formula & symmetry & system & functional & remark & result \\
\hline
amorphous Si63Sr26Y11 oxynitride with 36% N & - & - & ML-r²SCAN & a learned potential made the glass & formation energy -2.43 eV per atom \\
Co$_{13}$Pt$_{2}$ & P$\bar{1}$, no. 2 & (010) slab & ML-RPBE & - & ΔE$_{ads}$(CO) at the RPBE level -1.34 eV \\
AlAs$_{3}$In$_{2}$ & I$\bar{4}$m2, no. 119 & (001) slab, from the bulk band edges & ML-HSE & - & E$_{vac}$ − E$_{VBM}$ 4.95 eV \\
Ba0.5Sr0.5Zr0.25Sn0.75O3/CaHf0.75Ti0.25O3 on LaScO3(001) & - & - & an ML model of a dielectric-dependent hybrid+SOC & this method failed a lab check & band offset CBM(second layer) − CBM(first layer) 0.17 eV \\
OAl3 & C2 & - & ML-LDA & - & bulk modulus K 106 GPa \\
Al$_{2}$Ba$_{2}$Bi$_{2}$CdZr$_{11}$ & I4/mmm, no. 139 & - & ML-GGA-PBEsol & - & bulk modulus K 62 GPa \\
In in Cu at 500 K & - & - & ML-r²SCAN & - & Gibbs energy of GB segregation -0.56 eV \\
CsPbGaF6 & P312 & - & ML-r²SCAN & - & m$_{e}$* 1.02 m0 \\
barium gallate & P2$_{1}$, no. 4 & - & ML-HSE & - & clamped-ion dielectric permittivity ε(∞) 3.07 \\
La$_{6}$S$_{9}$SbTa$_{3}$ & P$\bar{3}$m1, no. 164 & - & ML-r²SCAN & - & formation energy per atom -1.86 eV per atom \\
Rb2HBr2O6Cl & Pca21 & - & ML-r²SCAN & - & effective hole mass 9.2 m0 \\
a-Ge$_{18}$As$_{35}$Sb$_{5}$Te$_{13}$S$_{29}$ & - & - & an ML model of a learned potential & - & mass density 4.16 g/cm^3 \\